Machine-learning estimates, not calculations

Q: What does ML-predicted HSE06 hybrid DFT give for a complex of lithium on the zirconium site and antisite zirconium on the oxygen sublattice (LiZr–ZrO) in HfO₄Zr [Pc] (chemically ordered alloy)?
A: The E_bind ((Li_Zr–Zr_O)³⁺ formed from Li_Zr³⁻ + Zr_O⁶⁺, energy released on pairing) is 4.95 eV.

Task: estimate the ML-HSE06 hybrid DFT result for a complex of carbon on the lanthanum site and silicon on the lanthanum site (CLa–SiLa) in rhombohedral perovskite AlLaO₃.
Answer: E_bind ((C_La–Si_La)³⁺ formed from C_La²⁺ + Si_La⁺, energy released on pairing) 1.04 eV

Q: What does ML-HSE06 hybrid DFT give for a complex of yttrium on the hafnium site and nitrogen in an interstitial position (Y_Hf–Nᵢ) in monoclinic HfO₂ [P2₁/c]?
A: The E_bind ((Y_Hf–Nᵢ)⁴⁻ formed from Y_Hf⁻ + Nᵢ³⁻, energy released on pairing) is -0.35 eV.

Task: estimate the ML-HSE06 hybrid DFT result for a complex of aluminum on the tungsten site and niobium on the tungsten site (AlW–NbW) in 2H-S₂W.
Answer: E_bind (neutral defects, energy released on pairing) -0.25 eV

Q: What does ML-HSE06 hybrid DFT give for a complex of germanium on the aluminum site and iron in an interstitial position (Ge_Al–Feᵢ) in α-Al₂O₃?
A: The E_bind ((Ge_Al–Feᵢ)⁻ formed from Ge_Al⁻ + Feᵢ⁰, energy released on pairing) is 0.86 eV.

Task: estimate the surrogate HSE06 hybrid DFT result for a complex of titanium on the hafnium site and sodium in an interstitial position (Ti_Hf–Naᵢ) in hafnon (HfO₄Si).
Answer: E_bind ((Ti_Hf–Naᵢ)³⁻ formed from Ti_Hf²⁻ + Naᵢ⁻, energy released on pairing) 0.04 eV

Q: What does surrogate HSE06 hybrid DFT give for a complex of manganese in an interstitial position and manganese in an interstitial position (Mnᵢ–Mnᵢ) in monoclinic Ga₂O₃?
A: The E_bind ((Mnᵢ–Mnᵢ)⁴⁺ formed from Mnᵢ²⁺ + Mnᵢ²⁺, energy released on pairing) is -0.93 eV.

Task: estimate the surrogate HSE06 hybrid DFT result for Se on O's site next to a vacancy of O in ceria (CeO2) [Fm-3m].
Answer: E_bind ((Se_O–V_O)⁸⁺ formed from Se_O⁶⁺ + V_O²⁺, energy released on pairing) -0.94 eV

Task: estimate the ML-predicted HSE06 hybrid DFT result for Ca on Sn's site next to Mn on Sn's site in rutile SnO2 [P42/mnm].
Answer: E_bind (Fermi energy at the conduction band edge, energy released on pairing) -0.07 eV

Q: What does ML-predicted HSE06 hybrid DFT give for a complex of cobalt in an interstitial position and an oxygen interstitial (Coᵢ–Oᵢ) in A-La₂O₃?
A: The E_bind ((Coᵢ–Oᵢ)⁻ formed from Coᵢ⁺ + Oᵢ²⁻, energy released on pairing) is 0.68 eV.

Task: estimate the ML-predicted HSE06 hybrid DFT result for a complex of nitrogen in an interstitial position and a silicon interstitial (Nᵢ–Siᵢ) in diamond cubic Si [Fd-3m].
Answer: E_bind (Fermi energy at the valence band edge, energy released on pairing) 2.3 eV

Q: What does surrogate HSE06 hybrid DFT give for a complex of lithium in an interstitial position and oxygen in an interstitial position (Liᵢ–Oᵢ) in α-Ge?
A: The E_bind (neutral defects, energy released on pairing) is 0.38 eV.

Q: What does ML-HSE06 hybrid DFT give for As on Ga's site next to In on Ga's site in zinc-blende GaAs [F-43m]?
A: The E_bind (neutral defects, energy released on pairing) is 0.08 eV.

Task: estimate the surrogate HSE06 hybrid DFT result for a complex of aluminum on the indium site and an oxygen interstitial (Al_In–Oᵢ) in GaInO₄Zn [P2/m] (chemically ordered alloy).
Answer: E_bind ((Al_In–Oᵢ)⁺ formed from Al_In⁰ + Oᵢ⁺, energy released on pairing) 0.55 eV

Q: What does estimated HSE06 hybrid DFT give for a complex of carbon in an interstitial position and lithium in an interstitial position (Cᵢ–Liᵢ) in quartz (O₂Si) [P3₂21]?
A: The E_bind ((Cᵢ–Liᵢ)³⁺ formed from Cᵢ²⁺ + Liᵢ⁺, energy released on pairing) is -1.73 eV.

Task: estimate the estimated HSE06 hybrid DFT result for a complex of sodium on the copper site and tungsten on the copper site (NaCu–WCu) in cuprite (Cu₂O).
Answer: E_bind ((Na_Cu–W_Cu)⁰ formed from Na_Cu⁰ + W_Cu⁰, energy released on pairing) 0.12 eV